Task: estimate the ML-DFT (r2SCAN) result for trigonal CaTiWO6 [P-31c, No. 163].
Answer: stiffness matrix element C44 46.5 GPa

Q: What does ML-DFT (r2SCAN) give for triclinic SrY4HfMg2Zn3Co3 [P1, No. 1]?
A: The stiffness matrix element C44 is 32.2 GPa.

Q: What does ML-DFT (r2SCAN) give for Gd12SnAu3NO3 [Pm-3m]?
A: The stiffness matrix element C44 is 42.8 GPa.

Task: estimate the ML-DFT (r2SCAN) result for rhombohedral OZr3Zn8 [R3m, No. 160].
Answer: stiffness matrix element C44 71.0 GPa

Task: estimate the ML-r2SCAN+rVV10 result for tetragonal PtW3AuSe9 [P-4m2, No. 115].
Answer: stiffness matrix element C44 8.9 GPa

Task: estimate the ML-DFT (r2SCAN) result for trigonal Mo3V8Re [P3m1, No. 156].
Answer: stiffness matrix element C44 82.1 GPa

Q: What does ML-DFT (r2SCAN) give for tetragonal La2Ni3RuGa4 [P-4m2, No. 115]?
A: The stiffness matrix element C44 is 45.4 GPa.

Q: What does ML-DFT (r2SCAN) give for LaRu2PtB2 [Cmmm]?
A: The stiffness matrix element C44 is 97.9 GPa.

Task: estimate the ML-DFT (r2SCAN) result for monoclinic Si2GeP [P2_1/c, No. 14].
Answer: stiffness matrix element C44 31.8 GPa

Q: What does ML-DFT (r2SCAN) give for rhombohedral Ca5In10Fe2Ir3 [R3m, No. 160]?
A: The stiffness matrix element C44 is 38.4 GPa.

Task: estimate the ML-DFT (r2SCAN) result for orthorhombic EuSe [Cmcm, No. 63].
Answer: stiffness matrix element C44 19.7 GPa

Q: What does ML-DFT (r2SCAN) give for triclinic Sr19Hf3PbO28 [P1, No. 1]?
A: The stiffness matrix element C44 is 51.8 GPa.

Task: estimate the ML-DFT (r2SCAN) result for Hf8CuPt4N3 [Cmmm].
Answer: stiffness matrix element C44 74.5 GPa

Task: estimate the ML-DFT (r2SCAN) result for tetragonal K2ZnV2O7 [P-42_1m, No. 113].
Answer: stiffness matrix element C44 15.5 GPa

Q: What does ML-DFT (r2SCAN) give for hexagonal RbHf3NbO9 [P-6c2, No. 188]?
A: The stiffness matrix element C44 is 47.0 GPa.

Task: estimate the ML-r2SCAN+rVV10 and r2SCAN result for cubic K2AgSbS3 [P2_13, No. 198].
Answer: stiffness matrix element C44 9.3 GPa

Q: What does ML-DFT (r2SCAN) give for cubic Ce3Al2C [P4_132, No. 213]?
A: The stiffness matrix element C44 is 40.5 GPa.

Q: What does ML-r2SCAN+rVV10 give for monoclinic RbGaI4 [P2_1/m, No. 11]?
A: The stiffness matrix element C44 is 2.0 GPa.

Q: What does ML-DFT (r2SCAN) give for monoclinic Mn2Al3Si2 [Cm, No. 8]?
A: The stiffness matrix element C44 is 103.0 GPa.

Q: What does ML-DFT (r2SCAN) give for Sr3LaY2Mn6Hg12 [P3m1]?
A: The stiffness matrix element C44 is 20.9 GPa.

Task: estimate the ML-DFT (r2SCAN) result for orthorhombic Te3W2Mo3 [Immm, No. 71].
Answer: stiffness matrix element C44 23.0 GPa

Q: What does ML-DFT (r2SCAN) give for orthorhombic Sr2PdNi2 [Immm, No. 71]?
A: The stiffness matrix element C44 is 19.1 GPa.

Q: What does ML-DFT (r2SCAN) give for tetragonal Ti3Ni4Al [P4/mmm, No. 123]?
A: The stiffness matrix element C44 is 73.7 GPa.

Q: What does ML-DFT (r2SCAN) give for Ag2La2Bi [P4/mbm]?
A: The stiffness matrix element C44 is 27.0 GPa.